C8H18P2O4 (P-1, No. 2) by ML-r2SCAN+rVV10 -> elastic modulus c66 6.0 GPa
Ca3Pd2Sn4 (C2/m) by ML-DFT-r2SCAN -> elastic modulus c66 30.4 GPa